Surrogate-model predictions

| crystal | functional | remark | result |
|---|---|---|---|
| orthorhombic ScGe2 (021) deposited on hexagonal TaSi2 (0001) | estimated r2SCAN+rVV10 | - | work per unit area to separate the interface into two free surfaces 2.68 J/m2 |
| C15 HfMo2 (111) deposited on D03 LaMg3 (111) | estimated r2SCAN+rVV10 | - | work per unit area to separate the interface into two free surfaces 3.68 J/m2 |
| AuCu3-type TmIn3 (111) deposited on cubic BP (111)B | estimated r2SCAN+rVV10 | this method failed a lab check: work of separation | work per unit area to separate the interface into two free surfaces 2.13 J/m2 |
| P42/mnm TaO2(110) on I-4 InPS4(100) | estimated r2SCAN+rVV10 | this method failed a lab check: work of separation | work per unit area to separate the interface into two free surfaces 1.29 J/m2 |
| cubic ScPd3 (111) deposited on cubic BaNbO3 (100) | estimated r2SCAN+rVV10 | - | work per unit area to separate the interface into two free surfaces 1.99 J/m2 |
| α-Pt2Si (100) deposited on cubic RuS2 (100) | estimated r2SCAN+rVV10 | this method failed a lab check: work of separation | work per unit area to separate the interface into two free surfaces 1.61 J/m2 |
| monoclinic TaON (100) deposited on TiSi2-type RuAl2 (101) | estimated r2SCAN+rVV10 | - | work per unit area to separate the interface into two free surfaces 1.73 J/m2 |
| cubic SrMg (110) deposited on orthorhombic CaH2 (001) | estimated r2SCAN+rVV10 | this method failed a lab check: work of separation | work per unit area to separate the interface into two free surfaces 1.03 J/m2 |
| Ti (0001) on CdF2 (111) | estimated r2SCAN+rVV10 | this method failed a lab check: a work of adhesion's change between two substrates | reversible work per unit area to separate the interface into two free surfaces 3.17 J/m2 |
| tetragonal TiAlN2 (110) [rock salt (100)] deposited on cubic Mo3Si (110) | estimated r2SCAN+rVV10 | - | work per unit area to separate the interface into two free surfaces 2.68 J/m2 |
| cubic Laves phase PrPt2 (111) deposited on tetragonal TiAlN2 (001) [rock salt (100)] | estimated r2SCAN+rVV10 | - | work per unit area to separate the interface into two free surfaces 2.22 J/m2 |
| Pbcn FeAl3Si2(001) on R32 Ni3Se2(10-11) | estimated r2SCAN+rVV10 | - | work per unit area to separate the interface into two free surfaces 2.5 J/m2 |
| spinel ZnAl2S4 (100) deposited on SiO2 (001) [I-42d] | estimated r2SCAN+rVV10 | - | work per unit area to separate the interface into two free surfaces 2.32 J/m2 |
| hexagonal Pt2Ge (10-11) deposited on trigonal SiTe2 (0001) | estimated r2SCAN+rVV10 | - | work per unit area to separate the interface into two free surfaces 1.53 J/m2 |
| F-43m GaN(111)B on P-3m1 HfS2(0001) | estimated r2SCAN+rVV10 | - | work per unit area to separate the interface into two free surfaces 0.58 J/m2 |
| cubic CaO (100) deposited on cubic KZnF3 (110) | estimated r2SCAN+rVV10 | - | work per unit area to separate the interface into two free surfaces 0.84 J/m2 |